Estimated by a model fitted to DFT

crystal; case; functional; remark; charge-state transition level (-2/-4) referenced to the VBM [eV]
monoclinic hafnia; Li–F defect pair (Li_Hf–F_i); ML-predicted HSE06; shallow levels aren't counted; 2.53